Machine-learned estimates follow: all values approximate what the named method would give, and none is a calculation or measurement. Some random noise has been added.

Note that the surrogate HSE06 interstitial trapping energy (energy before capture minus energy after, neutral charge states throughout) for the F interstitial trapped by a vacancy decorated with three In on adjacent substitutional sites in germanium is 2.2 eV.
Within the surrogate r2SCAN approximation, the interfacial dopant segregation energy for the Zn interstitial at the interface of Si(111) with an overlayer of Mo (remark: an idealized interface) takes the value -1.9 eV.
The binding energy (cost of moving the two defects far apart, all species neutral) obtained with surrogate HSE06 for a complex of one H atom adsorbed on the sheet and an added Fe atom on top of the layer at nearest-neighbour separation in monolayer MoS2 is about 2.6 eV.
For corundum-type In2O3(0001) coated with Ag(001), with Cl at a coverage of 0.90 ML at the boundary (remark: not checked against measurements), the relaxed work of separation at the surrogate r2SCAN level of theory is 0.17 J/m2.
Note that the surrogate HSE06 pair dissociation energy (energy needed to split the neutral pair into isolated neutral defects) for the Na interstitial directly beside S at a site normally held by O in ZnO is -0.5 eV.
For reference, the surrogate HSE06 neutral complex binding energy for GaAs with Be substituting for Ga sitting right next to the Se-on-As substitution is 2.1 eV.
For the Zr_Si substitutional defect in the first coordination shell of interstitial Li in SiGe, the pair stabilization energy (energy saved by combining two neutral defects into a neutral complex) at the surrogate HSE06 level of theory is 0.9 eV.
Here the relaxed separation energy per unit area for Cu(001) bonded to calcite-type MgCO3(10-14) with 9.9 F atoms per square nanometre in between (remark: this method failed a lab check: a work of adhesion's change between two substrates) is given by surrogate r2SCAN+rVV10 as 0.6 J/m².
Within surrogate HSE06, the neutral-interstitial binding energy for interstitial Al attached to a vacancy decorated with two Ge on adjacent substitutional sites in silicon comes to 6.12 eV.
If surrogate HSE06 is used for a substitutional Pd atom and a single Au atom replacing Si on neighbouring sites in Si, the resulting defect-pair binding energy (all species neutral, positive for attraction) is 0.9 eV.
Checked the surrogate HSE06 pair binding strength (energy by which the neutral pair lies below its separate neutral constituents) for the nearest-neighbour pair of Sr occupying one B site and the Zr interstitial in cubic BN and got about 4.8 eV.
Modelling the Pt2Sn3/Si(111) interface with one Te atom in place of a host Si atom (remark: an idealized interface) with surrogate r2SCAN, one finds that the best-site segregation energy is about -1.6 eV.
As for substitutional P on the Te site paired with Au at a site normally held by Cd at nearest-neighbour distance in zinc-blende CdTe, the pairing energy (isolated neutral defects minus neutral pair, positive if bound) with surrogate HSE06 comes out at 0.1 eV.
For a system consisting of one C atom in an interstitial position added to a vacant site bordered by one Al in substitutional positions in Si (Fd-3m) (remark: all defects neutral), the surrogate HSE06 stepwise interstitial binding energy is 5.2 eV.
The table lists the surrogate HSE06 neutral-pair binding energy (positive when the pair is more stable than its separate neutral parts) for a pair of adjacent defects in SiGe, ordered as zinc blende (the real alloy is random) comprising one Zr atom in an interstitial position and substitutional Se on the Ge site as 1.1 eV.
Surrogate HSE06 puts the pair binding energy (neutral charge states, negative if unbound) for one Li atom in an interstitial position in the first coordination shell of one Ti atom in an interstitial position in wurtzite AlN at 0.8 eV.
Question: For a single Cu interstitial at the plane of contact between TiGe2 and SiGe(001) (remark: an idealized interface), what is the segregation energy (negative when the best interface site is more stable than a site inside the semiconductor) in surrogate r2SCAN? Answer: -1.7 eV.
Question: For the Au(001)/rutile-type ZnF2(110) interface after the addition of B at a coverage of 0.42 ML (remark: not checked against measurements), what is the relaxed work of separation in surrogate r2SCAN? Answer: about 0.51 J/m2.
